Estimated by a model fitted to DFT

Within surrogate HSE06 hybrid DFT, a pair made of Fe in an interstitial position and Sc-site Mg in cubic Sc2O3 (remark: shallow levels aren't counted) is found to have a transition level below conduction band (0/-1) of 1.25 eV.

Within ML-estimated r2SCAN meta-GGA, interstitial Y diffusion in zinc-blende BN (q = +3) is found to have a migration barrier of 2.72 eV.

A pair made of K in an interstitial position and H in an interstitial position in 4H-SiC in P6_3mc was studied in ML-estimated HSE06 hybrid DFT (remark: shallow levels aren't counted), where its transition level above valence band (+2/0) equals 1.33 eV.

Within ML-estimated HSE06 hybrid DFT, a pair made of Ni in an interstitial position and Al-site Be in alpha-Al2O3 (remark: shallow levels aren't counted) is found to have a transition level above valence band (+2/+1) of 1.24 eV.

Within ML-HSE06 hybrid DFT, a pair made of vanadium in an interstitial position and Co in an interstitial position in diamond-cubic Ge is found to have a binding energy (positive if they attract) (Co_i(+1) + vanadium_i(0) + e⁻ → Co_i–vanadium_i(0)) of 0.61 eV.

Within ML-estimated r2SCAN meta-GGA, interstitial Ti diffusion in zinc-blende ZnSe (q = +4) is found to have a migration barrier of 1.54 eV.

Interstitial Mn next to interstitial Ni in diamond cubic Si in Fd-3m was studied in ML-predicted HSE06 hybrid DFT, where its binding energy (positive if they attract) (Fermi level at mid-gap) equals 0.32 eV.

A pair made of Fe in an interstitial position and F in an interstitial position in CuAu-type In0.5Ga0.5As (an ordered alloy) was studied in ML-HSE06 hybrid DFT, where its binding energy (positive if they attract) (between neutral defects) equals 1.1 eV.

Within surrogate HSE06 hybrid DFT, a pair made of Cl in an interstitial position and As-site Se in zinc-blende BAs is found to have a binding energy (positive if they attract) (Se_As(+1) + Cl_i(0) → Se_As–Cl_i(+1)) of 0.42 eV.

A pair made of Cu in an interstitial position and Mg-site Ga in MgO in Fm-3m was studied in estimated HSE06 hybrid DFT, where its binding energy (positive if they attract) (Ga_Mg(+1) + Cu_i(+1) → Ga_Mg–Cu_i(+2)) equals -0.24 eV.

Within ML-HSE06 hybrid DFT, interstitial vanadium diffusion in wurtzite ZnO (q = 0) is found to have a migration barrier of 0.93 eV.

Within ML-predicted HSE06 hybrid DFT, N on Sb's site next to interstitial Na in zinc-blende GaSb in F-43m (remark: shallow levels aren't counted) is found to have a transition level below conduction band (+1/-1) of 0.15 eV.

A pair made of H in an interstitial position and Si-site Be in alpha-quartz SiO2 was studied in ML-HSE06 hybrid DFT, where its binding energy (positive if they attract) (between neutral defects) equals 6.05 eV.

Within ML-predicted HSE06 hybrid DFT, a pair made of an O interstitial and Hf-site Fe in polar orthorhombic HfO2 in Pca2_1 is found to have a binding energy (positive if they attract) (Fermi level at the conduction band's bottom) of -0.09 eV.

A pair made of H in an interstitial position and Ga-site Mg in wurtzite GaN in P6_3mc was studied in ML-HSE06 hybrid DFT, where its binding energy (positive if they attract) (between neutral defects) equals 4.18 eV.

Interstitial Be diffusion in orthorhombic Si2N2O (q = 0) was studied in ML-predicted r2SCAN meta-GGA, where its migration barrier equals 1.52 eV.